Machine-learning estimates, not calculations

compound; method; remark; result
Pnma Ru2Si (010)/Fm-3m MnS (100) interface; ML-estimated r²SCAN+rVV10; this method failed a lab check: work of separation; ideal work of separation (W_sep) 1.8 J/m^2
Fm-3m Pt (110)/P-3m1 PtTe2 (0001) interface; ML-estimated r²SCAN+rVV10; -; ideal work of separation (W_sep) 2.1 J/m^2
Fm-3m ZrN(100) on P63mc GaN(10-10); ML-estimated r²SCAN+rVV10; this method failed a lab check: work of separation; ideal work of separation (W_sep) 2.1 J/m^2
Au(111) on Si2N2O(010) (sinoite structure); ML-estimated r²SCAN+rVV10; this method failed its lab check; separation work 1.2 J/m^2
Fd-3m SrPd2 (111)/Pm-3m TmIn3 (111) interface; ML-estimated r²SCAN+rVV10; -; ideal work of separation (W_sep) 1.9 J/m^2
Ce(001) on MoO3(100) (molybdite structure); ML-estimated r²SCAN+rVV10; this method failed a lab check: a work of adhesion's change between two substrates; separation work 4.7 J/m^2
Pm-3n Nb3Au (111)/I41/amd CaCrO4 (100) interface; ML-estimated r²SCAN+rVV10; this method failed a lab check: work of separation; ideal work of separation (W_sep) 2.9 J/m^2
Mg(0001) on Pt-ended PtCoO2(0001) (delafossite structure); ML-estimated r²SCAN+rVV10; this method has passed no lab check, and failed one on pairs that react; separation work 4.4 J/m^2
Fd-3m LaPt2(111) on F-43m ZnSe(110); ML-estimated r²SCAN+rVV10; this method failed a lab check: work of separation; ideal work of separation (W_sep) 1.5 J/m^2
Fm-3m ScSe (100)/I4/mmm Tb2O2Te (103) interface; ML-estimated r²SCAN+rVV10; this method failed a lab check: work of separation; ideal work of separation (W_sep) 0.9 J/m^2
Pm-3m ZrIr3 (111)/P42/mbc SeO2 (100) interface; ML-estimated r²SCAN+rVV10; this method failed a lab check: work of separation; ideal work of separation (W_sep) 1.8 J/m^2
I4/mmm WSi2(001) on R-3m AgScO2(0001); ML-estimated r²SCAN+rVV10; this method failed a lab check: work of separation; ideal work of separation (W_sep) 2.2 J/m^2
P63/mmc Ta4AlC3 (0001)/P6322 Ni3N (0001) interface; ML-estimated r²SCAN+rVV10; -; ideal work of separation (W_sep) 5.3 J/m^2
Pnma Cr3C2(001) on Fm-3m Ni(100); ML-estimated r²SCAN+rVV10; -; ideal work of separation (W_sep) 5.1 J/m^2
Pbcn W2C(010) on R-3m RbLuS2(10-14); ML-estimated r²SCAN+rVV10; this method failed a lab check: work of separation; ideal work of separation (W_sep) 1.4 J/m^2
Fd-3m SrPd2 (100)/Fm-3m HoTe (100) interface; ML-estimated r²SCAN+rVV10; -; ideal work of separation (W_sep) 1.8 J/m^2
I4/mcm Hf2Si (101)/I41md NbP (001) interface; ML-estimated r²SCAN+rVV10; -; ideal work of separation (W_sep) 4.3 J/m^2
Pmmn Cu3Al(100) on Pm-3m YAg(111); ML-estimated r²SCAN+rVV10; -; ideal work of separation (W_sep) 2.6 J/m^2
Pm-3n V3Sb (110)/P42/nmc ZrO2 (001) interface; ML-estimated r²SCAN+rVV10; this method failed a lab check: work of separation; ideal work of separation (W_sep) 2.7 J/m^2
P-6m2 MoP(10-10) on Fm-3m LaS(100); ML-estimated r²SCAN+rVV10; -; ideal work of separation (W_sep) 2.2 J/m^2
R-3m MgCN2 (01-12)/R-3c Fe2O3 (10-11) interface; ML-estimated r²SCAN+rVV10; -; ideal work of separation (W_sep) 0.8 J/m^2
Pmmn CuTe (001)/P4/nmm NdSF (001) interface; ML-estimated r²SCAN+rVV10; this method failed a lab check: work of separation; ideal work of separation (W_sep) 0.3 J/m^2
P63/mmc Ti (10-10)/F-43m BeS (100) interface; ML-estimated r²SCAN+rVV10; this method failed a lab check: work of separation; ideal work of separation (W_sep) 2.5 J/m^2
Pnnm NiSb2 (110)/Im-3m Na (110) interface; ML-estimated r²SCAN+rVV10; -; ideal work of separation (W_sep) 1.3 J/m^2
Cmce P (010)/P42/mnm MgTa2O6 (100) interface; ML-estimated r²SCAN+rVV10; -; ideal work of separation (W_sep) 0.3 J/m^2
P63mc CdS(10-10) on Fm-3m CsF(100); ML-estimated r²SCAN+rVV10; -; ideal work of separation (W_sep) 0.4 J/m^2
Pm-3m SrZrO3 (110)/P63/mmc SrCuAs (10-12) interface; ML-estimated r²SCAN+rVV10; -; ideal work of separation (W_sep) 1.4 J/m^2
P63/mmc WSe2(0001) on Fm-3m Cs2SnCl6(111); ML-estimated r²SCAN+rVV10; -; ideal work of separation (W_sep) 0.3 J/m^2
Fm-3m DyH2(111) on P42/mnm Ti2N(110); ML-estimated r²SCAN+rVV10; -; ideal work of separation (W_sep) 2.4 J/m^2
P63/mmc NiSb (10-10)/Fm-3m BaS (100) interface; ML-estimated r²SCAN+rVV10; this method failed a lab check: work of separation; ideal work of separation (W_sep) 0.4 J/m^2
P63/mmc Be (0001)/P6/mmm TiB2 (10-12) interface; ML-estimated r²SCAN+rVV10; -; ideal work of separation (W_sep) 3 J/m^2
Im-3m Na (110)/Pm-3m CsBr (110) interface; ML-estimated r²SCAN+rVV10; this method failed a lab check: work of separation; ideal work of separation (W_sep) 0.2 J/m^2